# Properties predicted by machine learning for known or invented materials (not calculations)

ML-r2SCAN+rVV10 run on HgCd4S5 (R3m, no. 160), Va(S)× finished: change in total cell magnetization due to one vacancy = -0.001 Bohr magnetons
ML-r2SCAN+rVV10 run on SrAg2TeSe (P3m1, no. 156) finished: rate of change of the band gap with pressure = 32 meV/GPa
ML-r²SCAN run on Ba2Sr6Ca3 (R-3m, no. 166) finished: average speed of sound = 1.75 km s⁻¹
ML-r2SCAN shifted to the HSE06 gap run on Ti2N3H (P3m1, no. 156) finished: double refraction at long wavelengths = 0.271